Estimates, from a fitted model

Sample: Fe2ZnAs2 (space group P-3m1, trigonal). Known ML-estimated Debye temperature: 290 K.
Sample: Ir0.5025Rh0.1675S2. Known ML-estimated Debye temperature: 400 K.
Sample: Ti3Al0.33Ga0.67 (space group P63/mmc). Known ML-estimated Debye temperature: 540 K.
Sample: Mn1.96Ni0.04Al20.2. Known ML-estimated Debye temperature: 500 K.
Sample: SrGe3C. Known ML-estimated Debye temperature: 320 K.
Sample: Li3Mg2SbO6. Known ML-estimated Debye temperature: 720 K.
Sample: DyAs5. Known ML-estimated Debye temperature: 270 K.
Sample: La3Sn13Ru4. Known ML-estimated Debye temperature: 200 K.